Surrogate-model predictions

surrogate r²SCAN+rVV10 predicts that cubic ScB12(100) grown on pyrochlore Gd2Ti2O7(100) (remark: this method failed a lab check: work of separation) has an interfacial work of separation of 1.78 J/m^2.
surrogate r²SCAN+rVV10 predicts that the interface between TiAl(101) and rock salt-type MgO(110) (remark: this method failed a lab check: a work of adhesion's change between two substrates) has an interfacial work of separation of 1.92 J/m^2.